formula  space group  system  theory  remark  result
Au₂Pt₁₀Ag₃Cu₅  #156  -  ML-PBEsol + spin-orbit coupling  -  resistivity at 300 K 7.7 μΩ cm
InZn₂AgS₄  #121  Sr_Ag  ML-HSE06  further charges may be stable  transition level above valence band (+1/0) 2.18 eV
BaMo6Te6  P-6  -  ML-r2SCAN+rVV10  -  bulk modulus 42.9 GPa
Nb₁₃LiO₃₃  #12  (010) surface plane, from the bulk band edges  ML-HSE06  -  ionization potential 7.57 eV